Machine-learning estimates, not calculations

We ran ML-r²SCAN+rVV10 on a LaMg3(110) (Fm-3m)/tantalum arsenide (001) (I4_1md) junction and found that its work of separation is 3 J/m².
When an Y5Si3(10-10) (P6_3/mcm)/Ti4O5(100) (I4/m) junction is calculated with ML-r²SCAN+rVV10, the work of separation is 2.4 J/m².
When a lithium orthoniobate (100) (I-43m)/silicon diselenide (010) (Ibam) junction is calculated with ML-r²SCAN+rVV10, the work of separation is 0.3 J/m².
We ran ML-r²SCAN+rVV10 on a CsCuO(010) (Cmcm)/vanadium pentoxide (001) (P2_1/m) junction and found that its work of separation is 1 J/m².
When a tungsten(110) (Im-3m)/rhodium monotelluride (10-10) (P6_3/mmc) junction is calculated with ML-r²SCAN+rVV10, the work of separation is 3.4 J/m².
When a zirconium diboride (0001) (P6/mmm)/zinc pyrovanadate (110) (C2/m) junction is calculated with ML-r²SCAN+rVV10 (remark: this method failed a lab check: work of separation), the work of separation is 3.6 J/m².
When a diiridium phosphide (111) (Fm-3m)/tellurium dioxide (110) (P4_12_12) junction is calculated with ML-r²SCAN+rVV10 (remark: this method failed a lab check: work of separation), the work of separation is 1.5 J/m².
When a lanthanum fluorosulfide (001) (P4/nmm)/BST50(110) (I4mm) [perovskite (100)] junction is calculated with ML-r²SCAN+rVV10, the work of separation is 0.9 J/m².
When a Ba2OTe(001) (P4/nmm)/Bi2Te2Se(0001) (R-3m) junction is calculated with ML-r²SCAN+rVV10, the work of separation is 0.3 J/m².
When a tungsten(100) (Pm-3n)/sodium iodide (100) (Fm-3m) junction is calculated with ML-r²SCAN+rVV10 (remark: this method failed a lab check: work of separation), the work of separation is 0.7 J/m².
When Pt(001) on HfSi(210) (FeB structure) is calculated with ML-r²SCAN+rVV10 (remark: this method has passed no lab check, and failed one on pairs that react), the work of separation is 4.9 J/m².
When P63/mmc Os(0001) on Pm-3m TbHg(111) is calculated with ML-r²SCAN+rVV10, the work of separation is 3.4 J/m².